Estimated by a model fitted to DFT

When cubic SrHg(110)/orthorhombic Sr3Sn2O7(100) is calculated with surrogate r²SCAN+rVV10 (remark: this method failed a lab check: work of separation), the ideal work of separation (W_sep) is 0.7 J/m^2.
When cubic TiC(100)/rhombohedral Ti8C5(0001) is calculated with surrogate r²SCAN+rVV10, the ideal work of separation (W_sep) is 4.2 J/m^2.